Surrogate-model predictions

At the surrogate HSE06 level, a vacancy left by a missing O atom next to the Mo_In substitutional defect in bixbyite In2O3 (remark: shallow levels aren't counted) shows a transition level above valence band (+2/+1) of 2.16 eV.
At the ML-predicted hybrid DFT (HSE06) level, Mg replacing Ga paired with vanadium in an interstitial position in zinc-blende GaAs shows a binding energy (positive if they attract) (Mg_Ga(-1) + vanadium_i(+1) → Mg_Ga–vanadium_i(0)) of 0.54 eV.
At the ML-HSE06 level, the S_Ge-N_i complex in Ge-I (remark: shallow levels aren't counted) shows a +1/0 ionization level above the VBM of 0.54 eV.
According to ML-predicted HSE06, the 1NN complex of Ti substituting for Ga with F occupying one N site in wurtzite GaN (P63mc) has a complex binding energy with E_F at the conduction band's bottom of 0.62 eV.